Surrogate-model predictions

ML-estimated HSE run on w-aluminum nitride, As_N–As_Al center finished: pairing energy for EF = Ev + Eg/2 (positive = bound) = 0.89 eV
ML-estimated HSE run on ferroelectric orthorhombic hafnium oxide, Ni_i–N_O center (remark: shallow levels aren't counted) finished: (-1/0) acceptor level above the valence band = 3.55 eV